Surrogate-model predictions

{"formula": "rutile SnO2", "case": "nearest-neighbour configuration of Cd substituting for Sn and a single Cl atom replacing O", "xc": "estimated HSE06", "binding energy for Cd_Sn(0) + Cl_O(+1) → Cd_Sn–Cl_O(+1) [eV]": 1.23}